Estimates for ideal, clean interfaces

{"formula": "Th(110)/Tm(10-11)", "xc": "ML-estimated r2SCAN+rVV10", "work of separation [J/m²]": 2.2}
{"formula": "Co2MnSi(110)/Sn2S3(101)", "xc": "ML-estimated r2SCAN+rVV10", "remark": "this method failed a lab check: work of separation", "work of separation [J/m²]": 1.37}
{"formula": "Sr2Ru3O10(10-1)/AlP(110)", "xc": "ML-estimated r2SCAN+rVV10", "remark": "this method failed a lab check: work of separation", "work of separation [J/m²]": 2.79}
{"formula": "Fd-3m SrPd2(100) on P4/nmm PrSF(001)", "xc": "ML-estimated r2SCAN+rVV10", "remark": "this method failed a lab check: work of separation", "work of separation [J/m²]": 1.47}
{"formula": "TbTe(100)/Ta4N5(001)", "xc": "ML-estimated r2SCAN+rVV10", "work of separation [J/m²]": 1.3}
{"formula": "P4/nmm ZrS(001) on P63/mmc Re(10-10)", "xc": "ML-estimated r2SCAN+rVV10", "work of separation [J/m²]": 2.2}
{"formula": "I41/amd Sn(110) on Fm-3m LaP(100)", "xc": "ML-estimated r2SCAN+rVV10", "remark": "this method failed a lab check: work of separation", "work of separation [J/m²]": 1.04}
{"formula": "PtSe2(0001)/B(10-11)", "xc": "ML-estimated r2SCAN+rVV10", "remark": "this method failed a lab check: work of separation", "work of separation [J/m²]": 1.66}